Machine-learning estimates, not calculations

m-HfO2, Si_Hf–Cd_Hf by ML-estimated HSE06 hybrid DFT (remark: shallow levels aren't counted) -> transition level above valence band (+1/0) 0.57 eV